Machine-learning estimates, not calculations

hexagonal boron nitride (P63/mmc), interstitial chromium (Cr_i) diffusion, net charge 0 by ML-predicted r2SCAN → migration barrier 0.25 eV
monoclinic zirconium oxide (P21/c), sulfur atom occupying an oxygen lattice site complexed with chromium at an interstitial site by surrogate HSE06 → Eb (neutral pair from neutral constituents, positive if bound) 0.44 eV